At the ML-DFT (r2SCAN) level, Cu4Ni2Y3 (C2/m, #12) shows an estimated band gap of 0.00 eV.